Machine-learning estimates, not calculations

[ML-predicted r2SCAN] SiC (space group P63mc), P migration by the interstitial mechanism, 4H, charge +1: migration barrier = 1.53 eV